Estimates, from a fitted model

Columns: ML-estimated melting point T_m [kelvin]; ML-estimated bulk modulus [GPa]; ML-estimated θ_D [K]; ML-estimated formation energy [eV/at.]
tantalum monosulfide: 2200, 190, 357, -0.92
K3LaTbI3Cl6: 890, 18, 156, -2.22
Sr3Se4: 1500, 42, 226, -1.93
Cs5Dy2Cl11: 1100, 15, 146, -2.49
gold monosulfide (No. 221): 850, 35, 143, -0.03
SrCaF4: 1500, 73, 420, -4.24
AlSi: 960, 80, 504, 0.00
Zn2Ga4PtSe10: 1300, 45, 241, -0.71
Pt4PbTe3: 1300, 80, 174, -0.32
MnCuN (Pnma): 1400, 110, 399, -0.17
Li16Ce2AsP3O21: 1400, 79, 574, -2.69
Cs3Pr2Br9: 1000, 15, 131, -2.25
EuO3: 1400, 100, 333, -2.19
HfBr: 1500, 44, 189, -1.18
La2TaBiS2F10: 1200, 62, 272, -3.29
Cs2NiS15: 570, 13, 174, -0.37
Ti5In3 (P63/mcm): 1600, 100, 287, -0.25
AsCa3F3: 1700, 59, 430, -3.17
CaAl: 1200, 40, 373, -0.30
In2Sn: 370, 42, 126, -0.04
HoPt (No. 63): 2200, 120, 208, -1.20
Ce6Mn23: 1400, 80, 283, -0.15
NdScSe3: 1700, 70, 258, -2.05
S6C6: 220, 4.1, 137, 0.37
K0.35Cs0.65Cl (No. 225): 910, 17, 161, -2.28
YGe2: 1400, 76, 282, -0.66
Na5Pd2: 690, 25, 213, -0.11
SnPb2F12: 660, 33, 250, -2.08
CrGaPt: 1500, 150, 282, -0.43
Pr26Os8Al9: 1200, 61, 185, -0.35
SrSb: 1500, 38, 213, -1.07
Si3Cl2O13: 510, 28, 396, -1.27